Formula; Space group; Theory; Remark; Result
RaHfSeS₂; P4/mmm; ML-r²SCAN+rVV10; -; effective mass (holes) 0.8 mₑ
Li6Sc6Ti3S16; P1; ML-r²SCAN and r²SCAN+rVV10; -; electronic contribution to the dielectric constant 7.8
In₀.₁₂₅Al₀.₈₇₅As/Al₀.₅₆₂₅Ga₀.₄₃₇₅As₀.₈₇₅P₀.₁₂₅ heterojunction, (001) orientation, at the in-plane lattice constant of GaAs; -; ML-HSE06 + spin-orbit coupling; this method failed a lab check; valence band offset ΔEv (positive if lower in the second layer) -0.1 eV
AuPt–a-ZrO₂ interface; -; ML-r2SCAN; "a learned potential made the glass; this method failed a lab check"; Φm,eff 5.0 eV
K₂₅Ir₁₅Se₆S₄; Fmm2; ML-r2SCAN; -; predicted energy gap 0.0 eV
Sn(SeO₃)₂ (tin(IV) selenite); P2₁/c; ML-GW (G0W0@r²SCAN); -; predicted energy gap 6.1 eV
ScNi/Si (001) contact, with Er segregation; -; ML-r²SCAN with HSE06 band edges; "this method failed a lab check; 4f levels left out"; n-SBH 0.2 eV
LuCuSe₂ (111̄); P2₁/c; ML-r²SCAN+rVV10; -; ionization potential 5.0 eV
La7In7Ga5Ge2Au7; P-3m1; ML-r2SCAN; -; formation energy from the elements -0.7 eV atom⁻¹
La₉Y₄Hf₂Ag₉; P6̄m2; ML-r2SCAN; -; bulk modulus 51 GPa
LaPdIn6; P4/mmm; ML-r2SCAN; -; predicted energy gap 0.0 eV
AlGaRhAuS6; P-1; ML-r2SCAN; -; electronic part of the relative permittivity at the r²SCAN level 9
a-SiInHfOxNy (Si:In:Hf = 50:39:11, O:N = 68:32); -; ML-r2SCAN; a learned potential made the glass; zero-frequency dielectric constant 12
LaAu₇O₁₂; Im3̄; ML-r2SCAN; -; bulk modulus 154 GPa
Sc₂PbC (101̄4); R3̄m; ML-r2SCAN; -; vacuum work function 3.5 eV
single-layer α-In₂Se₃ (octahedral In down)/Ti₂CCl₂; -; ML-r²SCAN+rVV10 with HSE06 band edges; this method failed a lab check; n-SBH -0.1 eV